# A fitted model's guesses (not calculations)

| crystal | symmetry | method | sub-gap reflectivity R |
|---|---|---|---|
| BaMg2As2 (barium magnesium arsenide) | P42/mmc, No. 131 | ML-r²SCAN | 0.22 |
| Ba3LiMg4F20 (barium lithium magnesium fluoride) | P63mc, No. 186 | ML-r2SCAN and HSE06 | 0.052 |
| Y4MgGe4O14 | Cm, No. 8 | ML-r²SCAN | 0.10 |
| YScIn6Ge2Se14 | P1, No. 1 | ML-r2SCAN and r2SCAN+rVV10 | 0.23 |